| Crystal | Functional | Density [g/cm³] |
|---|---|---|
| amorphous 85.7SiO2–8Al2O3–6.3La2O3 (mol%) | an ML model of a learned potential | 2.71 |
| a-Si0.58Ta0.28Y0.14O1.19N0.586 | an ML model of a learned potential | 4.68 |
| amorphous La71Si29 oxynitride with 21% N | an ML model of a learned potential | 5.46 |
| a-Sb15As6S79 | an ML model of a learned potential | 2.94 |
| a-Ge16As15S41Te28 | an ML model of a learned potential | 3.84 |
| a-Ge36S57As7 | an ML model of a learned potential | 3.08 |
| amorphous 63.9SiO2–29.9Al2O3–6.1Y2O3 (mol%) | an ML model of a learned potential | 2.73 |
| a-Ge24As4Te51Se21 | an ML model of a learned potential | 4.95 |
| a-Ge6Sb12Te40Se42 | an ML model of a learned potential | 5.14 |
| amorphous Se86Y14 oxide | an ML model of a learned potential | 3.81 |
| amorphous Ge37Sb27As7Te29 | an ML model of a learned potential | 5.56 |
| amorphous As22Sb5Te35Ga38 | an ML model of a learned potential | 5.15 |